cubic CdTe(110)/rhombohedral Bi₂Te₂S(0001) heterointerface by ML-r²SCAN+rVV10 with HSE06 band edges => valence offset (film less substrate) -0.01 eV
interface of Mg₀.₈₇₅Hg₀.₁₂₅Se with MgS₀.₈₁₂₅Se₀.₁₂₅Te₀.₀₆₂₅ on a (110) InP substrate by ML-HSE06 + spin-orbit coupling (remark: this method failed a lab check) => hole barrier from the first layer into the second 0.08 eV
Cu₃YBa₄O₉ [#223] by ML-r2SCAN => bulk modulus 116 GPa
crystalline Y on amorphous ZrO2 by ML-r2SCAN (remark: a learned potential made the glass; this method failed a lab check) => effective work function 3.51 eV
PaEuO₄ [#166], temperature: 300 by ML-r2SCAN => mean lattice thermal conductivity with one isotope of each element at 300 K by the Boltzmann equation in r2SCAN 10.5 W/(m K)
Ir₃Co₂₀Th₃O₃₂ [#19], at 300 K by ML-r²SCAN+U => isotopically pure lattice thermal conductivity 2.88 W/(m K)
V₂AgCsO₆ [#2] by ML-r2SCAN => electronic permittivity 3.90
Cd₃Zr gate electrode on amorphous ZrO₂ by ML-r2SCAN (remark: a learned potential made the glass) => unrelaxed work of separation 1.48 J/m²
SiO₂/HfO₂ (amorphous, dipole layer: Pb oxide) by ML-r2SCAN (remark: a learned potential made the glass; this method failed a lab check; the HfO2 is largely crystalline) => threshold shift -0.914 V
amorphous Si84Sc16 oxynitride with 20% N by an ML model of a learned potential => density 2.59 g/cm³
Ni₁₂Cu₄Fe₅Mg₅O₄₈ [#7] by ML-HSE06 => estimated band gap 0.29 eV
SrCaMgGe2O7 [Cmm2] by ML-r2SCAN => formation energy -2.58 eV per atom
crystalline VAlC2 on amorphous ZrO2 by ML-r2SCAN (remark: a learned potential made the glass; this method failed a lab check) => effective work function 3.72 eV
film of Bi(0001) on RuO₂(110) (rutile type) by ML-r²SCAN+rVV10 (remark: this method failed a lab check) => work of separation 1.13 J/m²
lutetium vanadate [#141], F_{O} center, in the growth that favours it most by ML-r²SCAN with HSE06 band edges (remark: further charges may be stable) => formation energy with Fermi level in mid gap -0.03 eV
Fm-3m CoSi2(111) on I-42d ZnSiAs2(100), fit 2 by ML-r²SCAN+rVV10 with HSE06 band edges (remark: this method failed a lab check) => electron barrier 1.22 eV
MgO [Fm-3m], Ti on Mg's site by ML-r2SCAN (remark: further charges may be stable) => transition level above valence band (+1/0) 4.78 eV
molybdenum, dilute-limit Fe incorporation by ML-r2SCAN => heat of solution from its element 0.61 eV
VHfO₃ [#63] by ML-r²SCAN+U => bulk modulus 192 GPa
Ni₃GeO₅ [#2] by ML-r²SCAN+U => shear modulus 90 GPa
cubic YB₁₂(110) on a rhombohedral Bi₂Te₂Se(0001) substrate by ML-r²SCAN+rVV10 with HSE06 band edges (remark: this method failed a lab check) => electron barrier -0.64 eV
MoBe₁₅O₁₆ [#121] by ML-r2SCAN => formation energy -2.73 eV per atom
amorphous Ge24Sb17S59 by ML-r²SCAN+D3 (remark: a learned potential made the glass) => estimated gap without tail states 1.97 eV
cesium orthoborate [#160], temperature: 300 by ML-r2SCAN => mean lattice thermal conductivity with one isotope of each element at 300 K by the Boltzmann equation in r2SCAN 0.57 W/(m K)
HfMo₅Si₄ [#12] by ML-r2SCAN => shear modulus 118 GPa
beta-cobalt dihydroxide, (101̄0) facet, from the bulk band edges by ML-r²SCAN+U+rVV10 => ionization potential 4.09 eV
CrBeRa₂Si₂N₆ [#12] by ML-r2SCAN => mean electron effective mass 2.44 electron masses
crystalline PdRu on amorphous HfO2 with 2 O/nm² between them by ML-r2SCAN (remark: a learned potential made the glass) => unrelaxed work of separation 1.83 J/m²
monolayer phosphorene contacted by NbS₂ by ML-r²SCAN+rVV10 with HSE06 band edges (remark: this method failed a lab check) => electron barrier 1.34 eV
CuAu(101) on NiSi(011) (MnP structure) by ML-r²SCAN+rVV10 (remark: this method failed a lab check) => work of separation 2.63 J/m²
Ba6Co3RhO12 [R-3] by ML-r²SCAN+U => formation energy -2.24 eV per atom
Ga₂Zn₄As₃I₅ [#5] by ML-r2SCAN => electronic permittivity by r2SCAN 6.64